# ML estimates for materials that may not exist (not simulated directly)

ML-r²SCAN with HSE06's shift predicts that non-crystalline In3Ge6Si (remark: a learned potential made the glass; this method failed a lab check) has an estimated Tauc gap of 0.41 eV.
ML-r²SCAN with HSE06's shift predicts that non-crystalline CaTe (atomic ratio Ca:Te = 18:82) (remark: a learned potential made the glass; this method failed a lab check) has an estimated Tauc gap of 0.85 eV.
ML-r²SCAN with HSE06's shift predicts that non-crystalline Si–Al–O–N (33.8 at.% Si, 7.9 at.% Al, 15.7 at.% O and 42.5 at.% N) (remark: a learned potential made the glass; this method failed a lab check) has an estimated Tauc gap of 4.86 eV.
ML-r²SCAN with HSE06's shift predicts that non-crystalline Al–Hf–O–N (33.1 at.% Al, 12.9 at.% Hf, 11.3 at.% O and 42.7 at.% N) (remark: a learned potential made the glass; this method failed a lab check) has an estimated Tauc gap of 3.61 eV.